ML estimates for materials that may not exist:

Ag2ZnGeSe4 [Pmn2_1] was studied in ML-DFT-r2SCAN, where its ε_∞ (r2SCAN) equals 8.2.